- SrCu₂In₃ in Cmcm, #63: ML-DFT-r2SCAN absorption cross section per unit volume of a small sphere in water from 400 to 700 nm 12 μm²/μm³